the AlₓGa₁₋ₓAs (x = 0.4375)/InₓGa₁₋ₓP (x = 0.5) heterojunction grown on GaAs₀.₈₁₂₅P₀.₁₈₇₅(001) was studied in ML-HSE06+SOC (remark: this method failed a lab check), where its CBO (In₀.₅Ga₀.₅P − Al₀.₄₃₇₅Ga₀.₅₆₂₅As) equals -0.2 eV.
Within ML-r2SCAN+rVV10 with HSE06 band edges, monolayer PtSe₂ supported on Ag(111) (remark: this method failed a lab check) is found to have an E_c − E_F at the interface of 0.7 eV.
chromium rhodium oxide (CrRhO₂) (P6₃/mmc, #194) was studied in ML-r2SCAN meta-GGA, where its predicted energy band gap equals 0.0 eV.
Within ML-r2SCAN+rVV10, monolayer MoSSe (S side down) supported on Mo(110) is found to have an unrelaxed work of adhesion of 2.0 J m⁻².
Within ML-r2SCAN+rVV10 with HSE06 band edges, monolayer Bi₂Se₃ supported on Cu(111) (remark: this method failed a lab check) is found to have an E_c − E_F at the interface of -0.9 eV.
A neutral N vacancy in Sc4AuSiN (Cmcm) (N-rich) was studied in ML-r2SCAN meta-GGA, where its formation energy E_f equals 4.4 eV.
Al-Si-Y-O glass (cation ratio Al:Si:Y = 61:32:7) was studied in ML-r2SCAN with HSE06's shift (remark: a learned potential made the glass; this method failed a lab check), where its predicted Tauc gap energy E_T equals 6.2 eV.
a ZnS(100) [F4̄3m]/Mg₃NF₃(100) [Pm3̄m] heterostructure was studied in ML-r2SCAN+rVV10 with HSE06 band edges, where its VBO (ZnS − Mg₃NF₃) equals 0.7 eV.
Within ML-r2SCAN meta-GGA, tantalum titanium oxide (TaTiO) (Cmc2₁, #36) is found to have a formation energy of -1.7 eV per atom.
glassy cobalt-zirconium-phosphorus (73 at.% Co, 17 at.% Zr and 10 at.% P) was studied in ML-r2SCAN meta-GGA (remark: a learned potential made the glass), where its per-atom formation energy equals -0.2 eV per atom.
Within ML-r2SCAN+rVV10, neutral V_Si in InSiS₃ (P3̄1m, #162) (Si-rich) is found to have a formation energy E_f of 3.1 eV.
aluminum-antimony-selenium glass (7 at.% Al, 25 at.% Sb and 68 at.% Se) was studied in ML-HSE06 hybrid DFT (remark: a learned potential made the glass), where its predicted band gap excluding tail states equals 1.6 eV.